Rough figures, taken from calculations and perturbed at random

approximate HSE06 predicts that one As atom in place of a host Si atom and Si on the C sublattice side by side in 4H-SiC (remark: As_Si–Si_C can rearrange into a lower defect) has an energy lowering upon pairing, As_Si(+1) + Si_C(0) + 2 e⁻ → As_Si–Si_C(-1) of 1.3 eV.
approximate HSE06 gives a nearest-neighbor pair of tin at a hafnium site and a sulfur atom occupying an oxygen site in monoclinic HfO2 (space group P21/c) (remark: a level of S_O–Sn_Hf may be missing) a reaction energy gain for S_O(0) + Sn_Hf(0) → S_O–Sn_Hf(0) of 0.75 eV.
approximate HSE06 gives the O_N substitutional defect adjacent to C on the N sublattice in wurtzite GaN a binding energy of the pair in charge state 0 of 0.32 eV.
approximate HSE06 gives the nearest-neighbour configuration of Sr at a site normally held by Hf and the H interstitial in Hf0.5Zr0.5O2 in hafnia's polar orthorhombic form, with Hf and Zr in alternate (001) planes a stabilization energy of the pair in Sr_Hf(-2) + H_i(-1) → Sr_Hf–H_i(-3) of 0.24 eV.